Within ML-r²SCAN, Cr5Te4 (I4/m, no. 87) is found to have a shear modulus of 24.4 GPa.

Within ML-r2SCAN+rVV10, Li4BiSc3S8 (R-3m) is found to have a shear modulus of 38.4 GPa.